Estimates, from a fitted model

Each compound, then its ML-estimated Young modulus [GPa]
NiBiSeO = 84
AlCu2Mg = 125
Ta0.45Ti0.55C (Fm-3m) = 525
Er0.5Gd0.5 = 62
ZrC0.9624Ir0.0196 = 400
Al2Si2H12N2 = 28.3
osmium disilicide (OsSi2) = 298
Sm0.99Ce0.01Al1.05Ge0.96 = 134
Ti1.55Fe1.45 (P63/mmc) = 265
Nb8.6Co4.4 = 182
Si2CS = 104
BCdH2N5 = 31.8
TaSi4C4N = 375
Cs2Au18Si17 (P31m) = 89
Ti3Nb2Ga3N2 (Fm-3m) = 258
Ga2.7Ge0.3Fe (P42/mnm) = 173
V2InC = 233
AgAs0.2Sb0.8S2 = 31.0
Nb6Co7 = 249
Li3Bi2 = 37.2
Ta5Fe3O0.02 = 268
Ba3Zr2O7 = 174
Dy2CoGe2 = 148
calcium titanium sulfide (CaTiS3) = 85